Q: What does ML-r2SCAN+rVV10 give for amorphous La0.57Si0.43O0.53N0.79 (remark: a learned potential made the glass)?
A: The average number of nearest neighbors per cation is 5.45.

Task: estimate the ML-r²SCAN result for Bi2Ra2O5 in P4/mmm.
Answer: elastic stiffness C11 145 GPa